Rough figures, taken from calculations and perturbed at random

[approximate HSE06] 4H-SiC, F on the C sublattice and a single N interstitial side by side (remark: F_C–N_i(+2) can rearrange into a lower defect; F_C–N_i can rearrange into a lower defect): position of the +2/+1 level above the VBM = -0.13 eV